Rough figures, taken from calculations and perturbed at random

silicon, Pt on Si's site next to interstitial H by approximate HSE06 (remark: at or just beyond a band edge in HSE06) → ε(-1/-2) − E_V 1.78 eV
HfZrO4 in Pc, aluminum at a hafnium site paired with tungsten substituting for hafnium, an ordered alloy by approximate HSE06 → energy gain upon Al_Hf(-1) + W_Hf(+1) → Al_Hf–W_Hf(0) 0.47 eV
quartz-type GeO2, first-neighbour pair formed by the Y-on-Ge substitution and substitutional P on the Ge site by approximate HSE06 (remark: the host may rearrange around P_Ge–Y_Ge(+2)) → ε(+2/+1) − E_V 0.56 eV
zinc-blende ZnS in F-43m, complex of the Zn monovacancy and interstitial H at nearest-neighbour separation by approximate HSE06 → pair binding energy at total charge -1 2.46 eV
alpha-GaN, Li_Ga-Zn_Ga pair by approximate HSE06 → pair binding energy (Li_Ga(-1) + Zn_Ga(-1) → Li_Ga–Zn_Ga(-2)) -0.44 eV
TiN in Fm-3m, Ni migration by the vacancy mechanism, rock-salt, on Ti's site, paired with a vacancy of Ti by approximate r2SCAN → energy barrier for diffusion (excluding formation) (in all three dimensions) 2.38 eV
Al2O3, Ga_Al–V_Al pair carrying total charge -3, corundum by approximate r2SCAN → migration barrier (in all three dimensions) 2.41 eV
hexagonal La2O3, Al on La's site by approximate HSE06 → E(0/-1) − E_VBM 4.88 eV
β-Ga2O3 in C2/m, In substituting for Ga as a nearest neighbour of a vacancy left by a missing Ga atom by approximate HSE06 (remark: In_Ga–v_Ga can rearrange into a lower defect; v_Ga can rearrange into a lower defect) → neutral-state association energy 0.26 eV
antiferrodistortive SrTiO3, first-neighbour pair formed by a single Fe atom replacing Ti and a single O vacancy by approximate HSE06 (remark: sensitive to the host's soft mode; the perfect host can distort, which the reference lacks) → (+4/+3) level measured from the valence band maximum 0.44 eV
B4 ZnO, Cl_O-In_Zn pair by approximate HSE06 → binding energy (positive if they attract) (Fermi level at mid-gap) -0.66 eV
4H-SiC, O substituting for C next to Ti substituting for Si by approximate HSE06 → binding energy for E_F pinned at the conduction band's bottom 1.71 eV
SiGe, ordered as zinc blende (the real alloy is random), Sn replacing a Ge atom beside B in place of one Ge atom by approximate HSE06 (remark: B_Ge–Sn_Ge(-1) can rearrange into a lower defect; Sn_Ge(0) can rearrange into a lower defect) → binding energy (positive if they attract) (B_Ge(-1) + Sn_Ge(0) → B_Ge–Sn_Ge(-1)) 0.46 eV
fluorite CaF2, La on the Ca site paired with a V_F vacancy by approximate HSE06 → CBM-referenced depth of ε(-1/-2) 0.46 eV
tetragonal rutile SnO2, nearest-neighbor pair of a H atom at an interstitial site and a Ga atom occupying a Sn site by approximate HSE06 → depth of the +1/0 level below the CBM 2.09 eV
zinc-blende GaSb in F-43m, nearest-neighbour pair of the Te_Sb substitutional defect and one Be atom in place of a host Ga atom by approximate HSE06 → binding energy (Fermi level at the conduction band's bottom) 0.25 eV